Learned estimates of DFT results for possibly hypothetical materials

[ML-r2SCAN+U and HSE06] CoRuF6 (R-3): optical dielectric constant = 2.80
[ML-HSE] Ca3SI3Cl (#11): optical dielectric constant = 3.60
[ML-HSE] K2Na4Li9In3O12 (Cmc21): optical dielectric constant = 2.99
[ML-r2SCAN+U+rVV10 and HSE06] InO2 (P-3m1): optical dielectric constant = 3.74
[ML-HSE] ZnAl2Te4 (Fd-3m): optical dielectric constant = 9.1
[ML-r²SCAN] Al3AuTe2 (I4132): optical dielectric constant = 12.6
[ML-HSE] EuMg2OsH8 (P-3m1): optical dielectric constant = 4.40
[ML-HSE] HgNbO3 (mercury niobium oxide) (#194): optical dielectric constant = 5.88